Estimates, from a fitted model

For each compound: ML-estimated Youngs modulus [GPa]; ML-estimated heat of formation [eV/atom]
Nb2CuSi: 240 -0.41
BaYC$_4$N$_7$: 70 -0.58
Ti1.7Ni2Sn1.3: 160 -0.50
La$_{0.8}$Sr$_{0.2}$Br$_6$ (Pm$\bar{3}$m, No. 221): 14 -1.2
B$_2$Pt: 240 -0.08
YGaO: 120 -2.3
PrPdPt: 130 -0.9
NbV$_4$N$_4$O: 340 -1.3
TiGaCu$_2$ (Fm$\bar{3}$m, No. 225): 150 -0.29
Fe$_{2.03}$V$_{0.97}$Ge: 240 -0.25
Nb$_{0.01}$V$_{0.99}$N: 390 -1.1
Eu$_2$SrAl$_2$S$_7$: 63 -1.9
SrSm$_2$Ga$_2$O$_7$: 210 -3.1
Ta$_{0.46}$Fe$_{0.54}$: 280 -0.15
Ti2C: 200 -0.76
NdY$_3$Ta$_6$O$_{21}$: 200 -3.4